Estimated by a model fitted to DFT

Compound; Space group; System; Method; Remark; Result
α-Al2O3; -; beryllium replacing an aluminum atom next to zirconium substituting for aluminum; estimated HSE06; -; charge-conserving binding energy for Be_Al(0) + Zr_Al(+1) → Be_Al–Zr_Al(+1) 0.39 eV
silicon; -; Fe_i-H_i pair; ML-HSE06; -; binding energy (positive if they attract) (between neutral defects) 1.61 eV
HfZrO4; Pc; La substituting for Hf and one B atom in place of a host Zr atom side by side, an ordered alloy; ML-predicted HSE06; -; energy released by the reaction B_Zr(+1) + La_Hf(+1) → B_Zr–La_Hf(+2) 1.63 eV
monoclinic HfO2; -; La substituting for Hf with a single Be interstitial as its nearest neighbour; estimated HSE06; -; equilibrium binding energy at mid-gap 0.7 eV
germanium; -; substitutional Si on the Ge sublattice diffusing with a Ge vacancy in charge state -2; surrogate r2SCAN; -; activation energy for migration 1.28 eV
hexagonal La2O3; P-3m1; As on the La site next to F substituting for O; surrogate HSE06; shallow levels aren't counted; ε(-1/-3) referenced to the valence band edge 4.28 eV
zincite (ZnO); -; complex of a Ge_Zn substitution and interstitial H; estimated HSE06; -; binding energy (positive if they attract) (between neutral defects) 0.57 eV
bulk hexagonal BN; -; Zn-on-B substitution adjacent to an interstitial H atom; ML-estimated HSE06; -; complex binding energy with E_F at the valence band's top 1.03 eV